Formula & Theory & Specific interfacial energy [J m⁻²] \\
\hline
AlP(001) with a ScRe$_{2}$ overlayer & ML-DFT (r2SCAN) & 0.49 \\
Si(001) with a PdBi$_{2}$ overlayer & ML-DFT (r2SCAN) & 0.57 \\
3C-SiC(110) with a Ta$_{2}$Co overlayer & ML-DFT (r2SCAN) & 1.97 \\
AlSb(001) with a BeCu overlayer & ML-DFT (r2SCAN) & 1.26 \\
BAs(001) with a Ta$_{2}$C overlayer & ML-DFT (r2SCAN) & 1.55 \\
BAs(001) with a PtSn overlayer & ML-DFT (r2SCAN) & 0.77 \\
Sc3CoC4 on InGaP2(001) & ML-DFT (r2SCAN) & -0.47 \\
H-terminated diamond(001) with a TaNi$_{3}$ overlayer & ML-DFT (r2SCAN) & 2.58 \\
diamond(111) with a RuB$_{2}$ overlayer & ML-DFT (r2SCAN) & 3.56 \\
NbSi2 on H-terminated diamond(111) & ML-DFT (r2SCAN) & 1.16 \\
InGaP$_{2}$(001) with a Sc overlayer & ML-DFT (r2SCAN) & -3.42 \\
H-terminated diamond(001) with a SrVO$_{3}$ overlayer & ML-DFT (r2SCAN) & 0.81 \\
GaP(110) with a TaRh$_{3}$ overlayer & ML-DFT (r2SCAN) & 0.45 \\
β-Ga$_{2}$O$_{3}$(010) with a LaIr$_{2}$ overlayer & ML-DFT (r2SCAN) & 0.09 \\
InGaP$_{2}$(110) with a CaAl$_{2}$ overlayer & ML-DFT (r2SCAN) & -0.26 \\
H-terminated diamond(111) with a TaC overlayer & ML-DFT (r2SCAN) & 1.25 \\
CuAl2 on SiGe(110) & ML-DFT (r2SCAN) & 1.00 \\
Cd$_{2}$SeTe(110) with a PtIn$_{2}$ overlayer & ML-DFT (r2SCAN) & 0.72 \\
Cd$_{2}$SeTe(001) with a Ta$_{3}$B$_{4}$ overlayer & ML-DFT (r2SCAN) & 1.56 \\
Ni3Sb on CdTe(001) & ML-DFT (r2SCAN) & 0.72 \\
Ge(110) with a VRh overlayer & ML-DFT (r2SCAN) & 0.19 \\
CdSe(10$\bar{1}$0) with an Ir$_{2}$Si overlayer & ML-DFT (r2SCAN) & 1.25 \\
InGaAs$_{2}$(110) with a Co overlayer & ML-DFT (r2SCAN) & 1.76 \\
Pd2Si on ZnS(001) & ML-DFT (r2SCAN) & 1.34 \\